Estimates, from a fitted model

Columns: ML-estimated bulk modulus [GPa]; ML-estimated volume per atom [Å³]; ML-estimated melting point T_m [K]; ML-estimated Debye temperature [kelvins]
DySe (dysprosium monoselenide): 80 23 2468 217
V2Mn5Si (I4/mcm, #140): 140 12.4 1671 484
TlIr3: 220 15.9 1644 189
Hf6VFeB3Sb4: 140 17.1 2002 304
La10TbSb3O24: 140 15.1 2273 414
V2.68Co0.32O4: 190 10.2 1970 566
Al2.01GeO4.43F1.65H0.35 (Pnma): 150 9.9 1585 711
GeC (germanium carbide): 200 11.9 2030 741
Co0.95Rh0.05: 190 11.3 1677 440
Zr6.22Mn0.6205Zn0.1095Te2.05: 110 22 1917 279
P7Au2: 65 19.5 1066 309
ScDy3S6: 80 22 1803 299
Al0.16Co6.32Te0.64Ti0.88: 160 12.4 1469 375
GeI3.3Br0.7 (Pa-3, #205): 10 41 436 108
CsEuFe4P4: 58 18.5 1513 334
Pt0.97S0.4Se1.6: 51 19.9 1228 213
K2BaMnB6O12: 47 12.8 1180 380
In7C7Se2N7: 40 18.4 979 215
Ni2Ge (dinickel germanide) (Fm-3m, #225): 180 11.6 1314 331
Na17B4: 12 31 587 215
Re3Br: 140 17.2 2078 260
Ta0.4W0.6: 260 16.6 3224 325
Sc12TaBi9Te3S3: 62 25 1537 210
SeBiCl: 30 27 804 149